Values estimated by a neural network for materials that may not exist (not first-principles results):

Ga2 Hg4 O5 P4 S10 [P1̄], (133) facet | ML-r²SCAN+rVV10 | surface energy: 0.30 J m-2
Al4 Au1 Pt1 Y2 [Amm2], (100) facet | ML-r²SCAN | surface energy: 1.61 J m-2